Surrogate-model predictions

BaSrTi2O6(100) [perovskite (110)] covered by PaIr3(110)
functional: ML-predicted r2SCAN+rVV10
remark: this method failed a lab check: work of separation
work per unit area to separate the interface into two free surfaces: 2.12 J/m^2

NbSb2(10-1) covered by PdTe(0001)
functional: ML-predicted r2SCAN+rVV10
work per unit area to separate the interface into two free surfaces: 1.42 J/m^2

Pt2Si(101) covered by Nb5Se4(100)
functional: ML-predicted r2SCAN+rVV10
work per unit area to separate the interface into two free surfaces: 0.89 J/m^2

cubic SrZrO3(110) covered by Cd(10-11)
functional: ML-predicted r2SCAN+rVV10
remark: this method failed a lab check: work of separation
work per unit area to separate the interface into two free surfaces: 0.71 J/m^2

FeRh(100) covered by cubic TaN(100)
functional: ML-predicted r2SCAN+rVV10
work per unit area to separate the interface into two free surfaces: 3.47 J/m^2

rhombohedral Ga2O3(10-11) covered by PdCu3(111)
functional: ML-predicted r2SCAN+rVV10
remark: this method failed a lab check: work of separation
work per unit area to separate the interface into two free surfaces: 1.72 J/m^2

P63/mmc RhTe(10-10) on Pm-3m YPt3(100)
functional: ML-predicted r2SCAN+rVV10
work per unit area to separate the interface into two free surfaces: 2.19 J/m^2

Pa-3 PdSb2(100) on Pm-3m Cu3Au(111)
functional: ML-predicted r2SCAN+rVV10
work per unit area to separate the interface into two free surfaces: 1.74 J/m^2

P-62m Pt2Ge(11-21) on Pm-3m VIr3(100)
functional: ML-predicted r2SCAN+rVV10
work per unit area to separate the interface into two free surfaces: 4.69 J/m^2

Pm-3m TlBr(110) on I-42d ZnGeP2(101)
functional: ML-predicted r2SCAN+rVV10
work per unit area to separate the interface into two free surfaces: 0.6 J/m^2

Ga2Te5(100) covered by NiB(111)
functional: ML-predicted r2SCAN+rVV10
remark: this method failed a lab check: work of separation
work per unit area to separate the interface into two free surfaces: 0.5 J/m^2

Cmcm HfSi2(010) on C2/m GaTe(20-1)
functional: ML-predicted r2SCAN+rVV10
remark: this method failed a lab check: work of separation
work per unit area to separate the interface into two free surfaces: 0.87 J/m^2

Pr(0001) covered by NiMnSb(111)
functional: ML-predicted r2SCAN+rVV10
work per unit area to separate the interface into two free surfaces: 2.34 J/m^2

TiPtGe(110) covered by LaCuOSe(102)
functional: ML-predicted r2SCAN+rVV10
work per unit area to separate the interface into two free surfaces: 1.78 J/m^2

I4/mmm TiAl3(101) on Pm-3m Ca3SnO(100)
functional: ML-predicted r2SCAN+rVV10
remark: this method failed a lab check: work of separation
work per unit area to separate the interface into two free surfaces: 1.24 J/m^2

Cu3TaSe4(100) covered by YGe3(010)
functional: ML-predicted r2SCAN+rVV10
remark: this method failed a lab check: work of separation
work per unit area to separate the interface into two free surfaces: 1.71 J/m^2

Cu3VS4(100) covered by LuIr2(100)
functional: ML-predicted r2SCAN+rVV10
remark: this method failed a lab check: work of separation
work per unit area to separate the interface into two free surfaces: 2.25 J/m^2

Lu2Ti2O7(110) covered by SmRh(100)
functional: ML-predicted r2SCAN+rVV10
remark: this method failed a lab check: work of separation
work per unit area to separate the interface into two free surfaces: 1.72 J/m^2

LaGaO3(001) covered by Ba2MgWO6(110)
functional: ML-predicted r2SCAN+rVV10
work per unit area to separate the interface into two free surfaces: 1.12 J/m^2

Sb2Se3(100) covered by AlAs(110)
functional: ML-predicted r2SCAN+rVV10
work per unit area to separate the interface into two free surfaces: 0.45 J/m^2

YSF(0001) covered by Zr3AlN(001)
functional: ML-predicted r2SCAN+rVV10
remark: this method failed a lab check: work of separation
work per unit area to separate the interface into two free surfaces: 1.24 J/m^2

GdScO3(001) covered by Pd3S(110)
functional: ML-predicted r2SCAN+rVV10
remark: this method failed a lab check: work of separation
work per unit area to separate the interface into two free surfaces: 1.67 J/m^2

Pnma HfSi(110) on I41md TaAs(103)
functional: ML-predicted r2SCAN+rVV10
work per unit area to separate the interface into two free surfaces: 2.35 J/m^2

ScPd3(111) covered by Ru(0001)
functional: ML-predicted r2SCAN+rVV10
work per unit area to separate the interface into two free surfaces: 4 J/m^2